Values estimated by a neural network for known or invented materials

GdNiGe(110) surface in Pnma, no. 62
functional: ML-RPBE
surface energy: 1.1 J/m²

MgSb4S7 in C2/m
functional: ML-r2SCAN+rVV10
incompressibility: 33 GPa

Ni3HgCa2 in I4_1/amd, no. 141
functional: ML-r2SCAN, quasi-harmonic to first order
r²SCAN orientation-averaged coefficient of linear thermal expansion at 300 K: 16 ×10⁻⁶ K⁻¹

K(110) on a diamond-type C(111) substrate
functional: ML-r2SCAN+rVV10
remark: this method failed a lab check
reversible work per unit area to separate the interface into two free surfaces: 0.7 J/m²

interface between MoIr3 and AlN(0001)
functional: ML-r2SCAN with HSE06 band edges
remark: this method failed a lab check
n-SBH: 3.4 eV

crystalline MoTaN2 on amorphous HfSiO4
functional: ML-DFT (r2SCAN)
remark: a learned potential made the glass
unrelaxed Wad: 0.9 J/m²

Ho7Zn2Si13Ni5 in P4/m
functional: ML-DFT (r2SCAN)
plasma frequency: 2.9 eV

melt-quenched amorphous TeO2-Al2O3-La2O3 (26.3 mol% Al2O3 and 19.7 mol% La2O3, balance TeO2)
functional: ML-r2SCAN with HSE06's shift
remark: a learned potential made the glass; this method failed a lab check
estimated Tauc gap: 4.0 eV

Cu9Ca3B8O24 in P1
functional: ML-r2SCAN+U
modulus of rigidity: 37 GPa

As(0001)/monolayer SnSe contact
functional: ML-r2SCAN+rVV10
work per unit area to rigidly separate the interface: 0.4 J/m²

C2H5KN3O3PS2 in P-1
functional: ML-r2SCAN+rVV10
electron band mass: 5 m_e

AuZn on SiGe(001)
functional: ML-r2SCAN with HSE06 band edges
remark: this method failed a lab check
n-SBH: 0.8 eV